a-Sn–Zn–Ge–O (17 at.% Sn, 15.8 at.% Zn, 5.8 at.% Ge and 61.4 at.% O) by ML-r2SCAN (remark: a learned potential made the glass) → static dielectric constant 13.6
amorphous Ta50Be50 oxide by ML-r2SCAN (remark: a learned potential made the glass) → static dielectric constant 14.4
a-In–Si–O (26.8 at.% In, 11 at.% Si and 62.2 at.% O) by ML-r2SCAN (remark: a learned potential made the glass) → static dielectric constant 12.3
a-Ga–Zn–O (35.4 at.% Ga, 5.8 at.% Zn and 58.8 at.% O) by ML-r2SCAN (remark: a learned potential made the glass) → static dielectric constant 11.4
a-Zr–Hf–La–Si–O (16.8 at.% Zr, 10.3 at.% Hf, 5.5 at.% La, 1.7 at.% Si and 65.8 at.% O) by ML-r2SCAN (remark: a learned potential made the glass) → static dielectric constant 21.6
a-HfCNH (atomic ratio Hf:C:N:H = 30:12:17:41, mass density 2.952 g cm⁻³) by ML-r2SCAN (remark: a learned potential made the glass) → static dielectric constant 15.8
a-Hf–P–W–O (14.9 at.% Hf, 9 at.% P, 6 at.% W and 70.1 at.% O) by ML-r2SCAN (remark: a learned potential made the glass) → static dielectric constant 10.1
a-Al–Mg–P–Si–O (23.9 at.% Al, 9.5 at.% Mg, 4.4 at.% P, 2 at.% Si and 60.2 at.% O) by ML-r2SCAN (remark: a learned potential made the glass) → static dielectric constant 7.7
amorphous Hf64La36 oxynitride with 8% N by ML-r2SCAN (remark: a learned potential made the glass) → static dielectric constant 22.0
a-Si–P–O–N (20.8 at.% Si, 13.8 at.% P, 43.8 at.% O and 21.6 at.% N) by ML-r2SCAN (remark: a learned potential made the glass) → static dielectric constant 5.32
a-Ti–Ge–Zr–O (16.3 at.% Ti, 15.3 at.% Ge, 1.7 at.% Zr and 66.7 at.% O) by ML-r2SCAN (remark: a learned potential made the glass) → static dielectric constant 14.0
a-Nb–Hf–Ta–O (13.5 at.% Nb, 9.3 at.% Hf, 7.2 at.% Ta and 70.1 at.% O) by ML-r2SCAN (remark: a learned potential made the glass) → static dielectric constant 19.4
a-GeAsSbSe (atomic ratio Ge:As:Sb:Se = 16:23:57:4) by ML-r2SCAN (remark: a learned potential made the glass) → static dielectric constant 33.6
a-B–Ca–O–N (27.3 at.% B, 20.6 at.% Ca, 32.8 at.% O and 19.2 at.% N) by ML-r2SCAN (remark: a learned potential made the glass) → static dielectric constant 9.6
amorphous Si82Ta18 oxynitride with 47% N by ML-r2SCAN (remark: a learned potential made the glass) → static dielectric constant 8.2
a-Zr–Pb–O (24 at.% Zr, 14.1 at.% Pb and 62 at.% O) by ML-r2SCAN (remark: a learned potential made the glass) → static dielectric constant 23.2
a-Al–Ta–O (30.6 at.% Al, 6.7 at.% Ta and 62.7 at.% O) by ML-r2SCAN (remark: a learned potential made the glass) → static dielectric constant 10.4
a-B–Si–O (23.5 at.% B, 13.8 at.% Si and 62.8 at.% O) by ML-r2SCAN (remark: a learned potential made the glass) → static dielectric constant 3.64
a-In–Nb–Ta–O (19 at.% In, 7.5 at.% Nb, 7.5 at.% Ta and 66 at.% O) by ML-r2SCAN (remark: a learned potential made the glass) → static dielectric constant 18.9
amorphous La39Bi34Se27 oxide by ML-r2SCAN (remark: a learned potential made the glass) → static dielectric constant 18.4
a-GeTeSe (atomic ratio Ge:Te:Se = 24:33:43) by ML-r2SCAN (remark: a learned potential made the glass) → static dielectric constant 13.3
a-AsSeS (atomic ratio As:Se:S = 26:32:42) by ML-r2SCAN (remark: a learned potential made the glass) → static dielectric constant 8.3
a-Al–Hf–O–N (22.5 at.% Al, 19.2 at.% Hf, 30.9 at.% O and 27.4 at.% N) by ML-r2SCAN (remark: a learned potential made the glass) → static dielectric constant 16.1
amorphous Si80Ge20 oxynitride with 92% N by ML-r2SCAN (remark: a learned potential made the glass) → static dielectric constant 8.8